Estimated by a model fitted to DFT

Formula  System  Functional  Result
4H-SiC  one F atom in an interstitial position with Mg substituting for Si as its nearest neighbour  surrogate HSE06  binding energy of the neutral pair 3.21 eV
ferroelectric orthorhombic HfO2  complex of a Cd_Hf substitution and Mo in place of one Hf atom  ML-estimated HSE06  charge-neutral pair binding energy 4.67 eV
wurtzite AlN  H_i-K_i complex  ML-predicted HSE06  complex binding energy, H_i(-1) + K_i(+1) → H_i–K_i(0) 0.95 eV
α-quartz SiO2  F at a site normally held by O directly beside Zn occupying one Si site  ML-HSE06  charge-neutral pair binding energy 6.48 eV
wurtzite ZnO  extra, interstitial Cl atom beside a Li_Zn substitution  surrogate HSE06  binding energy with the Fermi level at mid-gap 1.14 eV
zinc-blende AlAs  Zn occupying one Al site as a nearest neighbour of interstitial Co  ML-HSE06  fixed-charge binding energy (q = 0) 0.54 eV
monoclinic ZrO2  nearest-neighbor pair of Sr replacing a Zr atom and a Li atom occupying a Zr site  surrogate HSE06  complex binding energy for total charge 0 1.6 eV
alpha-SnO  interstitial copper beside lanthanum replacing a tin atom  estimated HSE06  binding energy of the neutral pair 0.93 eV
crystalline InGaZnO4, with Ga and Zn ordered in rows  single Zr atom replacing Ga directly beside a single Zr atom replacing Zn  ML-estimated HSE06  binding energy of the complex formed via Zr_Ga(+1) + Zr_Zn(+2) → Zr_Ga–Zr_Zn(+3) -0.38 eV
wurtzite BeO  complex of Zr at a Be site and a N interstitial  surrogate HSE06  fixed-charge binding energy (q = -3) 2.07 eV
hexagonal La2O3  substitutional Ga on the La sublattice next to Mo in place of one La atom  ML-predicted HSE06  binding energy of the +1 complex 0.31 eV
β-Si3N4  Al_Si-O_N complex  ML-HSE06  binding energy (positive if they attract) (Al_Si(-1) + O_N(+1) → Al_Si–O_N(0)) 1.3 eV